Estimates for ideal, clean interfaces

| formula | method | work of separation [J m-2] |
|---|---|---|
| Er(0001)/LaPb$_{3}$(111) interface | ML-predicted r2SCAN+rVV10 | 2.1 |